Values estimated by a neural network for materials that may not exist

Calculations on BaCaSi4O10 in P4/ncc (temperature: 300) with ML-DFT-r2SCAN yield a directionally averaged lattice thermal conductivity κ<sub>l</sub> at room temperature for a monoisotopic composition (Peierls–Boltzmann equation, r2SCAN) of 1.80 W/(m·K).
With ML-r2SCAN with HSE06 band edges, we obtain for Ti2Pd3 on β-Ga2O3(100) (remark: this method failed a lab check) a Schottky barrier Φ<sub>n</sub> of 0.24 eV.
Calculations on LaGe<sub>2</sub>PdPt<sub>7</sub> in P3m1 with ML-DFT-r2SCAN yield an intrinsic resistivity at 300 K of 33.6 uOhm cm.
With ML-r2SCAN+rVV10, we obtain for bilayer InSiSe3 (remark: this method failed a lab check) an interfacial work of separation of 0.251 J m⁻².
Calculations on GaAl<sub>4</sub>N<sub>5</sub> in Cmc2<sub>1</sub> with ML-GW (G0W0@r2SCAN) yield a predicted band gap of 5.71 eV.
Calculations on Sr on Ge's site in SrGeTe3 in P21/c (in the growth that favours it most) with ML-r2SCAN+rVV10 with HSE06 band edges (remark: further charges may be stable) yield a formation energy (E<sub>F</sub> = E<sub>g</sub>/2) of 2.19 eV.
Calculations on the hexagonal Be(0001)/hexagonal AuSn(10-10) interface, fit 2 with ML-r2SCAN+rVV10 (remark: this method failed a lab check) yield a separation work of 1.53 J m⁻².
Calculations on a neutral Ni vacancy in Co2NiIr3 in P-62m (Ni-rich) with ML-DFT-r2SCAN yield a defect formation enthalpy ΔH<sub>f</sub> of 1.60 eV.
Calculations on Zr–Fe–Ni–Si amorphous alloy (62 at.% Zr, 13 at.% Fe, 12 at.% Ni and 13 at.% Si) with ML-DFT-r2SCAN (remark: a learned potential made the glass; the modulus is about 15% above a fully relaxed glass's) yield an elastic modulus of 90 GPa.
Calculations on ErPd2Mg in Fm-3m with ML-r2SCAN+rVV10 yield a K<sub>0</sub> of 109 GPa.
Calculations on a-In–Fe–Te–Se (19 at.% In, 5 at.% Fe, 67 at.% Te and 9 at.% Se) with ML-r2SCAN+rVV10 (remark: a learned potential made the glass) yield an elastic modulus of 23.1 GPa.
With ML-HSE06 with spin–orbit coupling, we obtain for the interface of CdSe with Ga<sub>0.9375</sub>In<sub>0.0625</sub>Sb, coherently strained to (110)-oriented CdSe (remark: this method failed a lab check) a VBM of the first layer relative to the second layer of -1.49 eV.
With ML-r2SCAN and HSE06, we obtain for SrZrO<sub>2</sub>S in P2<sub>1</sub>/c a total (electronic + ionic) dielectric constant of 16.1.
With ML-r2SCAN+rVV10 with HSE06 band edges, we obtain for the zircon GdVO<sub>4</sub>(100)/cubic PbS(111) interface (remark: 4f levels left out) a VBM of the film relative to the substrate of -4.16 eV.
With ML-DFT-HSE06, we obtain for Hf<sub>3</sub>Mn<sub>2</sub>Ni<sub>2</sub>As<sub>4</sub> in R3 a predicted band gap of 0.00 eV.
Calculations on the MoTe<sub>2</sub> monolayer/VS<sub>2</sub> interface with ML-r2SCAN+rVV10 with HSE06 band edges (remark: this method failed a lab check) yield a Schottky barrier Φ<sub>n</sub> of 1.30 eV.
Calculations on In0.5Al0.0625Ga0.4375As/In0.5Ga0.5As on InP(001) with ML-HSE06 with spin–orbit coupling (remark: this method failed a lab check) yield a VBM of the first layer relative to the second layer of -0.03 eV.
With ML-DFT-r2SCAN, we obtain for the Pt_Sc–Sc_Pt double antisite in Sc<sub>3</sub>PtC<sub>4</sub> in Immm (charge: 0) a total energy change on exchanging the positions of two nearby atoms of 3.98 eV.
With ML-DFT-HSE06, we obtain for a-Ge–Si–Sb–Se (4 at.% Ge, 19 at.% Si, 43 at.% Sb and 34 at.% Se) (remark: a learned potential made the glass) a predicted electronic gap not counting tail states of 1.58 eV.
With ML-DFT-r2SCAN, we obtain for the (110) surface of Al2S3 in I-42d (from the bulk band edges) a valence band maximum below the vacuum level of 6.81 eV.
Calculations on Ba<sub>6</sub>V<sub>3</sub>SbO<sub>16</sub> in R3m with ML-r2SCAN+U and HSE06 yield a total (electronic + ionic) dielectric constant of 16.2.
Calculations on a crystalline Os<sub>3</sub>Pb electrode on a-ZrO<sub>2</sub> with ML-DFT-r2SCAN (remark: a learned potential made the glass) yield an unrelaxed work of adhesion of 0.87 J m⁻².
Calculations on C<sub>9</sub>H<sub>13</sub>ClN<sub>2</sub>O<sub>5</sub> in P-1 with ML-r2SCAN+rVV10 yield an average electron effective mass of 7.5 mₑ.
Calculations on Au<sub>6</sub>Zn<sub>5</sub>Ga in Cmmm with ML-DFT-r2SCAN yield a shear modulus of 20.7 GPa.